{"compound": "CsErP2O7", "space_group": "P2_1/c", "method": "ML-DD-RSH-CAM with spin-orbit coupling", "remark": "4f levels left out", "estimated band gap [eV]": 9.7}
{"compound": "Rb2NiS2", "space_group": "Immm", "method": "ML-HSE06", "estimated band gap [eV]": 2.5}
{"compound": "BaAg7F12", "space_group": "Cm", "method": "ML-HSE06", "estimated band gap [eV]": 0.6}
{"compound": "Na2ZnSiSe4", "space_group": "P4/nbm", "method": "ML-HSE06", "estimated band gap [eV]": 2.8}
{"compound": "RuSb16Si16In47", "space_group": "P1", "method": "ML-HSE06", "estimated band gap [eV]": 0.1}
{"compound": "Rb2NbTeCl5", "space_group": "I4mm", "method": "ML-HSE06", "estimated band gap [eV]": 1.7}
{"compound": "Mn3OF5", "space_group": "C2/m", "method": "ML-HSEsol", "estimated band gap [eV]": 1.9}
{"compound": "TiBe4Si9N16", "space_group": "I422", "method": "ML-HSE06", "estimated band gap [eV]": 3.8}
{"compound": "Sr2ScRuO7", "space_group": "P3m1", "method": "ML-HSE06", "estimated band gap [eV]": 0.5}
{"compound": "DyTe2S", "space_group": "Cmcm", "method": "ML-HSE06", "remark": "4f levels left out", "estimated band gap [eV]": 0.0}
{"compound": "Cs3ScBi2Se6", "space_group": "C2/m", "method": "ML-HSE06", "estimated band gap [eV]": 2.3}
{"compound": "Ca2NdRuO6", "space_group": "Pc", "method": "ML-HSE06", "remark": "4f levels left out", "estimated band gap [eV]": 2.9}